Learned estimates of DFT results for possibly hypothetical materials:

Q: What does ML-r2SCAN with HSE06 band edges give for S on the Mg site (S(Mg)) in Mg3SO6 [R-3] (remark: further charges may be stable)?
A: The (0/−) CTL above the VBM is 4.85 eV.

Q: What does ML-HSE06 hybrid DFT give for a vanadium dopant on an Al site in AgAlTe2 [Pna2_1] (remark: further charges may be stable)?
A: The (0/−) CTL above the VBM is 1.18 eV.